Machine-learning estimates, not calculations

crystal	symmetry	system	theory	remark	result
wurtzite AlN	P63mc	nearest-neighbour pair of one C atom in place of a host N atom and an extra Na atom between lattice sites	surrogate HSE06	-	defect-pair binding energy for C_N(+3) + Na_i(+1) → C_N–Na_i(+4) -0.59 eV
zinc-blende BAs	-	Mn atom at an interstitial site in charge state +1	surrogate r2SCAN	-	migration barrier 2.01 eV
InGaZnO4	P2/m	Li substituting for In beside substitutional As on the Zn sublattice, an ordered alloy	surrogate HSE06	-	binding energy (positive if they attract) (As_Zn(+2) + Li_In(-2) → As_Zn–Li_In(0)) 1.4 eV
wurtzite BeO	P63mc	complex of an extra Cr atom between lattice sites and the Te_O substitutional defect at nearest-neighbour separation	ML-HSE06	-	association energy for Te_O(+2) + Cr_i(+3) → Te_O–Cr_i(+5) -2.08 eV
monoclinic HfO2	-	substitutional sodium on the hafnium sublattice beside cadmium replacing a hafnium atom	ML-estimated HSE06	shallow levels aren't counted	ε(-1/-2) − E_V 1.26 eV
SiC	F-43m	vacancy-mediated Li diffusion, 3C, on C's site, paired with a vacancy of C, charge +1	ML-predicted r2SCAN	-	migration energy 4.42 eV
C	-	interstitial Cr atom carrying total charge +1, diamond-cubic	ML-r2SCAN	-	diffusion barrier 1.96 eV
hafnon, HfSiO4	-	1NN complex of the Zn-on-Si substitution with one Mn atom in place of a host Si atom	ML-predicted HSE06	shallow levels aren't counted	position of the 0/-1 level above the VBM 1.54 eV
θ-Al2O3	-	Ge on the Al sublattice paired with the F-on-O substitution at nearest-neighbour distance	estimated HSE06	-	binding energy (positive if they attract) (Fermi level at the valence band's top) -0.85 eV
β-Ga2O3	C2/m	substitutional lithium on the gallium sublattice next to an O_i interstitial	surrogate HSE06	-	binding energy of the pair in charge state +2 1.68 eV
LaAlO3	R-3c	mobile interstitial Mo, q = +2, rhombohedral	ML-estimated r2SCAN	-	migration enthalpy 2.32 eV
diamond-cubic Ge	Fd-3m	interstitial O and Zn at a site normally held by Ge side by side	ML-estimated HSE06	shallow levels aren't counted	-1/-2 charge-state transition energy above the VBM 0.1 eV
zincite (ZnO)	-	As on O's site next to interstitial N	ML-HSE06	shallow levels aren't counted	ε(0/-1) above the valence band maximum 2.31 eV
bixbyite Y2O3	-	W_Y-W_Y pair	ML-HSE06	-	energy lowering upon pairing, W_Y(0) + W_Y(0) → W_Y–W_Y(0) 1.16 eV
low quartz (SiO2)	-	S_O-N_i complex	ML-predicted HSE06	-	complex binding energy, S_O(+1) + N_i(+2) → S_O–N_i(+3) 0.4 eV
zinc-blende ZnS	F-43m	K interstitial defect complexed with a vanadium interstitial defect	ML-HSE06 hybrid DFT	-	pairing energy (positive if bound) for p-type limit, E_F = E_v -0.63 eV
monoclinic ZrO2	-	Ba atom occupying a Zr site paired with interstitial N	ML-estimated HSE06	-	binding energy (positive if they attract) (Ba_Zr(-2) + N_i(-1) → Ba_Zr–N_i(-3)) 0.15 eV
silicon	-	nearest-neighbor pair of a Li atom at an interstitial site and Ag in place of one Si atom	ML-predicted HSE06	-	binding energy (positive if they attract) (Fermi level at the conduction band's bottom) 1.22 eV
bixbyite In2O3	-	complex of substitutional beryllium on the indium sublattice and substitutional bromine on the oxygen sublattice	estimated HSE06	shallow levels aren't counted	transition level for +2/0 relative to the VBM 1.01 eV
cubic AlAs	-	magnesium substituting for aluminum paired with an extra, interstitial oxygen atom	ML-HSE06	-	neutral-state association energy 0.21 eV
bulk 2H-WS2	-	nearest-neighbour pair of Cd substituting for W and the O-on-S substitution	ML-HSE06	shallow levels aren't counted	location of ε(-2/-3) above the valence band edge 1.28 eV
2H-WSe2	P63/mmc	niobium atom occupying a tungsten site next to substitutional niobium on the tungsten sublattice	ML-predicted HSE06	-	binding energy (Fermi level at mid-gap) -0.55 eV
β-Si3N4	-	B in place of one Si atom paired with a Si vacancy	estimated HSE06	-	binding energy of the -5 complex -1.72 eV
zinc-blende ZnSe	-	C_Se-V_Se pair carrying total charge 0	ML-r2SCAN	-	migration barrier 1.94 eV
cubic InP	F-43m	Cl_P-H_i complex	ML-predicted HSE06	-	binding energy associated with Cl_P(0) + H_i(+1) → Cl_P–H_i(+1) 1.07 eV
ZB GaAs	-	Be_Ga-Mn_i pair	estimated HSE06	shallow levels aren't counted	location of ε(0/-1) above the valence band edge 1.22 eV
bulk hexagonal BN	-	Si on the B sublattice immediately neighbouring Sn occupying one B site	estimated HSE06	-	charge-conserving binding energy for Si_B(0) + Sn_B(+1) → Si_B–Sn_B(+1) 0.37 eV
CuAu-I ordered InGaAs2	-	zirconium substituting for gallium next to an extra, interstitial nitrogen atom, an ordered alloy	estimated HSE06	-	binding energy of the complex formed via Zr_Ga(+1) + N_i(0) → Zr_Ga–N_i(+1) 0.44 eV
La2O3	P-3m1	S_i carrying total charge 0, hexagonal	surrogate HSE06	-	long-range migration barrier 0.92 eV
3C-GaP	-	first-neighbour pair formed by the Ba-on-Ga substitution and Sn on the Ga sublattice	ML-predicted HSE06	-	complex binding energy with E_F at the conduction band's bottom 0.34 eV
TaN	-	Sn_Ta + V_Ta complex, WC-type	estimated r2SCAN	-	migration barrier 3.64 eV
rutile TiO2	-	vacancy of Ti next to interstitial Li	surrogate HSE06	-	association energy for v_Ti(0) + Li_i(+1) → v_Ti–Li_i(+1) 0.65 eV